Estimated by a model fitted to DFT

With ML-predicted r2SCAN+rVV10, we obtain for trigonal Co2AlSi2(0001)/orthorhombic GeSe(100) (remark: this method failed a lab check: work of separation) a work of separation of 0.63 J/m².
With ML-predicted r2SCAN+rVV10, we obtain for L12 Ni3Si(100)/cubic Ge(111) (remark: this method failed a lab check: work of separation) a work of separation of 3.21 J/m².
Calculations on fcc Ag(111)/cubic Cs2TeCl6(110) with ML-predicted r2SCAN+rVV10 (remark: this method failed a lab check: work of separation) yield a work of separation of 0.34 J/m².
Calculations on P41212 Ti5Si4(001) on P-3m1 Ta2C(10-10) with ML-predicted r2SCAN+rVV10 yield a work of separation of 4.74 J/m².
Calculations on hexagonal SrPd5(11-21)/MAX-phase Ti2AlN(0001) with ML-predicted r2SCAN+rVV10 yield a work of separation of 4.52 J/m².
Calculations on P6/mmm VB2(10-11) on Pm-3m AuZn(110) with ML-predicted r2SCAN+rVV10 yield a work of separation of 2.2 J/m².
With ML-predicted r2SCAN+rVV10, we obtain for hexagonal Ho(10-11)/α-MoGe2(001) a work of separation of 3.61 J/m².
Calculations on monoclinic MnPS3(001)/6H SiC(0001)A with ML-predicted r2SCAN+rVV10 yield a work of separation of 1.27 J/m².
With ML-predicted r2SCAN+rVV10, we obtain for the Ru(0001)–Si3N4(10−10) (α-silicon nitride structure) interface (remark: this method failed its lab check) a work of separation of 2.8 J/m².
Calculations on tetragonal V5Si3(110)/hexagonal TaSi2(10-10) with ML-predicted r2SCAN+rVV10 yield a work of separation of 4.33 J/m².
Calculations on orthorhombic Pd3B(001)/cubic ScPt3(100) with ML-predicted r2SCAN+rVV10 yield a work of separation of 3.51 J/m².
With ML-predicted r2SCAN+rVV10, we obtain for hexagonal GaN(10-10)/orthorhombic LaAsTe(101) a work of separation of 0.69 J/m².
Calculations on cubic V3Ge(111)/fcc Pt(100) with ML-predicted r2SCAN+rVV10 yield a work of separation of 5.62 J/m².
Calculations on trigonal Co2AlSi2(01-11)/hexagonal MnAs(10-10) with ML-predicted r2SCAN+rVV10 yield a work of separation of 2.03 J/m².
With ML-predicted r2SCAN+rVV10, we obtain for tetragonal Ti5Si4(001)/tetragonal InBi(001) a work of separation of 1.9 J/m².
Calculations on Cu3Au-type PaIr3(110)/tetragonal ZnSnP2(101) with ML-predicted r2SCAN+rVV10 (remark: this method failed a lab check: work of separation) yield a work of separation of 3.31 J/m².
Calculations on triclinic In4Sn3O12(01-1)/hexagonal MoTe2(0001) with ML-predicted r2SCAN+rVV10 yield a work of separation of 0.53 J/m².
Calculations on Cmc21 K2S3(010) on Pm-3m TlCl(100) with ML-predicted r2SCAN+rVV10 yield a work of separation of 0.54 J/m².
With ML-predicted r2SCAN+rVV10, we obtain for CuZn(110) on Ru-ended RuSi(111) (caesium chloride structure) (remark: this method has passed no lab check, and failed one on pairs that react) a work of separation of 3.01 J/m².
Calculations on Pnma Co2Si(001) on Pm-3m TaIr3(111) with ML-predicted r2SCAN+rVV10 yield a work of separation of 4.65 J/m².
Calculations on cubic LaMg2(110)/B2 VTc(110) with ML-predicted r2SCAN+rVV10 yield a work of separation of 3.02 J/m².
Calculations on hexagonal Ta3AlC2(0001)/orthorhombic PtF4(010) with ML-predicted r2SCAN+rVV10 (remark: this method failed a lab check: work of separation) yield a work of separation of 5.79 J/m².
Calculations on trigonal Zr5Te6(10-11)/tetragonal CdSnP2(110) with ML-predicted r2SCAN+rVV10 (remark: this method failed a lab check: work of separation) yield a work of separation of 0.9 J/m².
With ML-predicted r2SCAN+rVV10, we obtain for cubic TiRu(100)/orthorhombic AlGaN2(110) [wurtzite (10-10)] (remark: this method failed a lab check: work of separation) a work of separation of 2.85 J/m².